Estimates, from a fitted model

# ML-estimated thermal conductivity [W/m·K]
MgSb$_{2}$Zn$_{2}$ is 2.04
ScBrCl4 is 1.25
AlLiS$_{2}$ is 10.4
Tl0.0825InCu0.4675Ag0.4Te2 is 1.27
NaTeAuV2O10 is 1.98
CsLi3Se2 is 1.68
CrGeS$_{3}$ (R-3) is 3.59
Hg0.9Sr0.1Te is 0.476